Estimated by a model fitted to DFT

At the ML-HSE06 level, the Pd_Ge-N_i complex in zinc-blende SiGe [F-43m] (an ordered alloy) (remark: shallow levels aren't counted) shows a -1/-2 ionization level above the VBM of 1.07 eV. According to ML-HSE06, a lithium interstitial beside boron in place of one hafnium atom in monoclinic HfO2 [P21/c] (remark: shallow levels aren't counted) has a +1/0 thermodynamic level (from VBM) of 0.78 eV. According to ML-predicted HSE06, an interstitial Ni atom with the Zn_C substitutional defect as its nearest neighbour in 4H-SiC (remark: shallow levels aren't counted) has a thermodynamic +1/0 level above the valence band of 0.81 eV. At the ML-predicted HSE06 level, O on N's site next to Zr on Al's site in wurtzite AlN shows a pair binding energy (O_N(+1) + Zr_Al(+1) → O_N–Zr_Al(+2)) of -0.6 eV. At the ML-predicted HSE06 level, the Cu interstitial next to an extra K atom between lattice sites in α-quartz SiO2 shows a binding energy (positive if they attract) (between neutral defects) of 4.17 eV. According to surrogate HSE06, interstitial O in the first coordination shell of O at a site normally held by As in zinc-blende GaAs (remark: shallow levels aren't counted) has a CBM-referenced depth of ε(+1/-1) of 0.4 eV. According to surrogate HSE06, Fe on In's site next to Li on Zn's site in InGaZnO4 [P2/m] (an ordered alloy) has a binding energy (positive if they attract) (Fe_In(0) + Li_Zn(-1) → Fe_In–Li_Zn(-1)) of 0.01 eV. At the surrogate HSE06 level, Pd on interstitial sites in the +4 charge state in anatase TiO2 shows an energy barrier for diffusion (excluding formation) of 1.58 eV. According to ML-r2SCAN, Y_Mg–V_Mg pair in the -1 charge state in MgO [Fm-3m] (rock-salt) has a migration barrier of 2.94 eV. At the ML-HSE06 level, a Fe atom occupying a Hf site paired with a Na_i interstitial in Hf0.5Zr0.5O2 in hafnia's polar orthorhombic form, with Hf and Zr in alternate (001) planes (remark: shallow levels aren't counted) shows a E(+2/+1) − E_VBM of 0.56 eV. According to ML-HSE06, the As_Ge-Pt_Ge pair in diamond-cubic Ge [Fd-3m] has a binding energy (positive if they attract) (Fermi level at the valence band's top) of 0.34 eV. At the ML-predicted HSE06 level, a complex of Na on the Al site and a Zr_Al substitution in α-Al2O3 [R-3c] shows an energy lowering upon pairing, Na_Al(-1) + Zr_Al(+1) → Na_Al–Zr_Al(0) of 0.92 eV. According to ML-predicted HSE06, the nearest-neighbour pair of Pd at a site normally held by Si and a single In atom replacing Si in diamond cubic Si [Fd-3m] has a charge-conserving binding energy for In_Si(-1) + Pd_Si(0) → In_Si–Pd_Si(-1) of 0.59 eV. At the ML-predicted HSE06 level, substitutional K on the W site next to the Ga-on-W substitution in 2H-WS2 [P63/mmc] shows a binding energy (positive if they attract) (Fermi level at the conduction band's bottom) of -1.4 eV. According to ML-estimated HSE06, a nearest-neighbor pair of interstitial Na and a La_Zr substitution in monoclinic ZrO2 has a binding energy (positive if they attract) (between neutral defects) of 4.73 eV. At the ML-estimated HSE06 level, a C_Zn substitution paired with a Ta atom occupying a Zn site in wurtzite ZnO shows a pair binding energy (C_Zn(0) + Ta_Zn(+1) → C_Zn–Ta_Zn(+1)) of 1.07 eV. At the ML-r2SCAN level, Y hopping via vacancies in Sc2O3 [Ia-3] (bixbyite, on Sc's site, paired with a vacancy of Sc, charge -3) shows a migration enthalpy of 2.75 eV. According to ML-HSE06, a nearest-neighbor pair of a H_i interstitial and substitutional Na on the Zn sublattice in zinc-blende ZnSe has a binding energy of the complex formed via Na_Zn(-1) + H_i(-1) → Na_Zn–H_i(-2) of -0.25 eV. At the surrogate HSE06 level, Zn occupying one Ga site paired with an extra Na atom between lattice sites at nearest-neighbour distance in α-GaN shows a neutral-state association energy of 3.57 eV. At the surrogate r2SCAN level, B on the Ti site paired with a Ti vacancy in TiN [Fm-3m] (rock-salt) shows a migration barrier of 3.06 eV. At the estimated HSE06 level, the F_O-Co_i complex in rutile GeO2 shows a binding energy (positive if they attract) (F_O(+1) + Co_i(+2) → F_O–Co_i(+3)) of -0.75 eV.